Crystal, Space group, Method, Remark, Result
LaScPt, "P4/nmm, no. 129", ML-r2SCAN, -, plasma frequency 3.9 eV
melt-quenched amorphous Si28.1Zr7.9O48N16, -, ML-r2SCAN+rVV10, a learned potential made the glass, density 3.1 g/cm³
crystalline Pt3Os on amorphous ZrO2, -, ML-r2SCAN, a learned potential made the glass, unrelaxed work of separation 1.6 J/m²
cubic Au(111)/trigonal CaZn2P2(0001) interface, -, ML-r2SCAN+rVV10 with HSE06 band edges, this method failed a lab check, electron barrier 1.1 eV
Sc3TiTa4C8, "C2/m, no. 12", ML-LDA, -, estimated band gap 0.0 eV
C13H18N2O6, "P-1, no. 2", ML-r2SCAN+rVV10 and HSE06, -, electronic permittivity 2.7
two-layer NbPtTe5, -, ML-r2SCAN+rVV10, this method failed a lab check, work of separation 0.35 J/m²
Ba2Nb2Ge24Se39O6, "P42nm, no. 102", "ML-HSE06, on the structure from r2SCAN+U", -, electronic permittivity 6.2
Mg2CuFeO4, "I-4m2, no. 119", ML-r2SCAN+U, -, estimated band gap 0.9 eV
melt-quenched amorphous Mg28.2Te14.5O57.3, -, ML-r2SCAN+rVV10, a learned potential made the glass, formation energy -2.2 eV/atom
amorphous Ta2O5 on monolayer WS2, -, ML-r2SCAN with hybrid band edges, a learned potential made the glass; this method failed a lab check, electron barrier 0.6 eV
P2PdPtAu2, "P63mc, no. 186", ML-r2SCAN, -, bulk modulus 143 GPa